Surrogate-model predictions

Compound  Functional  Remark  Work of separation [J/m²]
I4/mmm MoSi2(001) on P42/ncm AuI(001)  estimated r2SCAN+rVV10  this method failed a lab check: work of separation  0.73
fcc Cu(100)/trigonal BaMg2Bi2(0001)  estimated r2SCAN+rVV10  this method failed a lab check: work of separation  1.56